Estimated by a model fitted to DFT

- m-HfO2, Be_Hf-F_O complex: estimated HSE06 binding energy (positive if they attract) (Be_Hf(0) + F_O(+1) → Be_Hf–F_O(+1)) 0.64 eV
- 4H-SiC (P63mc), Ta occupying one C site with Be occupying one Si site as its nearest neighbour: ML-estimated HSE06 pair binding energy at total charge +1 3.06 eV